Calculated results with some random noise added

## hexagonal La2O3, S_O bound to a nearest-neighbour O vacancy with charge 0
approximate r2SCAN results
remark: At the highest saddle the closed shell isn't the lowest electronic state; In r2SCAN a state with 2 unpaired electrons is lower at the lowest form or the saddle, and no path was calculated in it
migration barrier (within the (0 0 1) plane): 3.21 eV

## AlN (P63mc), interstitial O atoms in charge state 0, wurtzite
approximate r2SCAN results
long-range migration barrier (in all three dimensions): 1.87 eV